Properties predicted by machine learning for real and hypothetical materials

We ran ML-hybrid DFT (HSE06) on S2RhRuO6 (R-3) and found that its high-frequency dielectric constant is 5.23.

When barium zinc tungstate (Ba₂ZnWO₆) (#164) is calculated with ML-r²SCAN+rVV10 and HSE06, the high-frequency dielectric constant is 4.28.

When TlIn₂₆P₂₇ (#216) is calculated with ML-DFT (r2SCAN), the high-frequency dielectric constant is 9.9.

We ran ML-hybrid DFT (HSE06) on CdBaS2 (P-4m2) and found that its high-frequency dielectric constant is 5.02.